Surrogate-model predictions

crystal; space group; system; functional; result
alpha-Al2O3; R-3c; Hf on Al's site next to Li on Al's site; estimated HSE06; binding energy (Fermi level at mid-gap) 1.34 eV
monoclinic HfO2; P21/c; vacancy on the Hf sublattice and a vacancy left by a missing Hf atom side by side; ML-predicted HSE06; pair binding energy (v_Hf(-1) + v_Hf(-1) → v_Hf–v_Hf(-2)) 1.62 eV
diamond cubic Si; Fd-3m; Al_Si-Pd_Si complex; estimated HSE06; binding energy (positive if they attract) (between neutral defects) 1.27 eV
α-quartz SiO2; P3221; extra O atom between lattice sites adjacent to B occupying one Si site; estimated HSE06; binding energy (positive if they attract) (B_Si(-1) + O_i(0) → B_Si–O_i(-1)) 0.64 eV
monoclinic ZrO2; -; Si in place of one Zr atom next to an extra, interstitial Cl atom; ML-estimated HSE06; binding energy (positive if they attract) (Si_Zr(+1) + Cl_i(+2) → Si_Zr–Cl_i(+3)) 0.82 eV
3C-SiC; -; Cl_C-P_Si pair; ML-estimated HSE06; stabilization energy of the pair in Cl_C(+1) + P_Si(+1) + 2 e⁻ → Cl_C–P_Si(0) 0.87 eV
InGaZnO4; P2/m; Be_Zn substitution next to Ti substituting for In, an ordered alloy; ML-estimated HSE06; binding energy of the neutral pair 0.03 eV
wurtzite GaN; P63mc; nearest-neighbour configuration of Al occupying one Ga site and La on the Ga sublattice; ML-estimated HSE06; binding energy of the pair in charge state 0 0.07 eV
h-BN; P63/mmc; nearest-neighbor pair of a Fe atom at an interstitial site and Ti substituting for B; ML-estimated HSE06; binding energy (positive if they attract) (Ti_B(0) + Fe_i(0) → Ti_B–Fe_i(0)) 1.48 eV
argutite (GeO2); -; interstitial Co beside Ga on the Ge site; ML-HSE06; binding energy when E_F lies at mid-gap 1.07 eV
β-Ga2O3; -; F replacing an O atom next to a Ga interstitial; surrogate HSE06; defect-pair binding energy for F_O(+1) + Ga_i(+3) → F_O–Ga_i(+4) -1.16 eV
Ge-I; -; Sb on Ge's site next to interstitial C; ML-HSE06; binding energy (attraction positive) for Sb_Ge(+1) + C_i(-1) + e⁻ → Sb_Ge–C_i(-1) 0.55 eV
zinc-blende GaSb; F-43m; K_Ga-Na_i pair; ML-predicted HSE06; binding energy (positive if they attract) (K_Ga(0) + Na_i(+1) → K_Ga–Na_i(+1)) 0.33 eV
hexagonal La2O3; -; C on La's site next to Mo on La's site; estimated HSE06; binding energy for C_La(+1) + Mo_La(+3) → C_La–Mo_La(+4) 0.85 eV
bixbyite Y2O3; -; nearest-neighbor pair of a Ni interstitial and Cl on the O site; surrogate HSE06; fixed-charge binding energy (q = +1) 0.35 eV
2H-molybdenum disulphide; -; defect pair of a substitutional Ga impurity at the Mo site and a vanadium interstitial; ML-predicted HSE; binding energy (positive if they attract) (Ga_Mo(-2) + vanadium_i(+2) → Ga_Mo–vanadium_i(0)) 2.24 eV